Estimated by a model fitted to DFT

compound & space group & system & functional & result \\
\hline
Ge & - & lithium in an interstitial position complexed with oxygen in an interstitial position (Li$_\text{i}$–O$_\text{i}$) & ML-estimated hybrid DFT (HSE06) & binding energy (positive if they attract) (Fermi level at the conduction band's bottom) 0.38 eV \\
wurtzite GaN & P63mc & Si on Ga's site next to interstitial Ni & ML-estimated hybrid DFT (HSE06) & binding energy (positive if they attract) (Si_Ga(+1) + Ni_i(0) → Si_Ga–Ni_i(+1)) 0.05 eV \\
o-HfO$_2$ & Pca2$_1$ & sodium dopant on a hafnium site complexed with iron in an interstitial position (Na$_\text{Hf}$–Fe$_\text{i}$) & estimated hybrid DFT (HSE06) & binding energy (positive if they attract) (Na_Hf(-3) + Fe_i(+3) → Na_Hf–Fe_i(0)) 2.85 eV \\
4H-SiC & P63mc & Ga on Si's site next to vanadium (V, which isn't a vacancy) on Si's site & ML-estimated hybrid DFT (HSE06) & binding energy (positive if they attract) (Ga_Si(-1) + vanadium_Si(-1) → Ga_Si–vanadium_Si(-2)) -0.48 eV \\
GaAs & - & copper dopant on a gallium site complexed with vanadium in an interstitial position & ML-estimated hybrid DFT (HSE06) & binding energy (positive if they attract) (Cu_Ga(-1) + vanadium_i(+2) → Cu_Ga–vanadium_i(+1)) 1.26 eV \\
alpha-Al$_2$O$_3$ & R$\bar{3}$c & boron dopant on an aluminum site complexed with a hafnium dopant on an aluminum site (B$_\text{Al}$–Hf$_\text{Al}$) & surrogate hybrid DFT (HSE06) & binding energy (positive if they attract) (Fermi level at the valence band's top) -0.15 eV \\
alpha-quartz SiO2 & P3221 & Hf on Si's site next to Re on Si's site & ML-hybrid DFT (HSE06) & binding energy (positive if they attract) (Fermi level at mid-gap) 0.26 eV \\
m-ZrO$_2$ & - & beryllium dopant on a zirconium site complexed with fluorine in an interstitial position (Be$_\text{Zr}$–F$_\text{i}$) & surrogate hybrid DFT (HSE06) & binding energy (positive if they attract) (Be_Zr(-2) + F_i(-1) → Be_Zr–F_i(-3)) 0.07 eV \\